Surrogate-model predictions

When Co_i-Mn_Ga in β-Ga2O3 is calculated with ML-HSE (remark: shallow levels aren't counted), the donor level (+/0) above Ev is 2.94 eV.
When Ca_Hf-C_O in orthorhombic HfO2 in Pca2_1 is calculated with ML-estimated HSE (remark: shallow levels aren't counted), the triple acceptor level (2-/3-) above Ev is 3.75 eV.
When N_i-Fe_i in 4H-SiC in P6_3mc is calculated with surrogate HSE (remark: shallow levels aren't counted), the donor level (+/0) above Ev is 1.74 eV.